* tetragonal CuTeCl5 [No. 85]: ML-HSE06 electronic polarisability 23.2 Å³ per formula unit
* CuC3N3H4Cl [P-1]: ML-HSE06 electronic polarisability 12.6 Å³ per formula unit